{"compound": "amorphous Si71Ni19Zn10 oxide", "method": "ML-r2SCAN+rVV10", "remark": "a learned potential made the glass", "mass density (ρ) [g/cm3]": 2.75}
{"compound": "SnAu₂K₂S₄", "space_group": "P1̄, No. 2", "system": "Mn(Sn)", "method": "ML-r2SCAN+rVV10 with HSE06 band edges", "remark": "further charges may be stable", "charge-state transition level (0/-) referenced to the VBM [eV]": 1.22}
{"compound": "SrPdF6", "space_group": "R-3", "method": "ML-r2SCAN", "total (electronic + ionic) dielectric constant": 5.57}
{"compound": "PdSrP₂O₇", "space_group": "Imma, No. 74", "system": "Pdᵢ", "method": "ML-r2SCAN with HSE06 band edges", "remark": "further charges may be stable", "charge-state transition level (+/0) referenced to the VBM [eV]": 1.01}
{"compound": "TiHf₂S₆", "space_group": "P4₂/mnm, No. 136", "method": "ML-r2SCAN+U", "estimated band gap Eg [eV]": 0.68}
{"compound": "PdNb₂Ti₆", "space_group": "P4/mmm, No. 123", "method": "ML-r2SCAN", "ΔHf [eV/atom]": -0.09}
{"compound": "bilayer HgTiSe3", "method": "ML-r2SCAN+rVV10", "remark": "this method failed a lab check", "work of separation W_sep [J/m^2]": 0.330}
{"compound": "Rh(001) on SrVO3(110) (cubic perovskite structure)", "method": "ML-r2SCAN+rVV10", "remark": "this method failed a lab check", "W_sep [J/m^2]": 1.75}
{"compound": "Ag₃Cu₃Ta₆S₂O₁₆", "space_group": "C2/m, No. 12", "system": "(001) slab, from the bulk band edges", "method": "ML-r2SCAN", "ionization potential (IP) [eV]": 5.35}
{"compound": "P4/nmm TaMoN(001) on F-43m GaSb(100)", "method": "ML-r2SCAN+rVV10 with HSE06 band edges", "remark": "this method failed a lab check", "electron Schottky barrier [eV]": 0.59}
{"compound": "melt-quenched amorphous Sr₀.₇₈Al₀.₁₄Si₀.₀₈Ox", "method": "ML-r2SCAN with HSE06's shift", "remark": "a learned potential made the glass; this method failed a lab check", "estimated E_Tauc [eV]": 4.30}
{"compound": "Ga₃CuGeAuSe₃S₄", "space_group": "P2₁/c, No. 14", "system": "(210) slab", "method": "ML-r2SCAN+rVV10", "surface energy σ [J/m^2]": 0.47}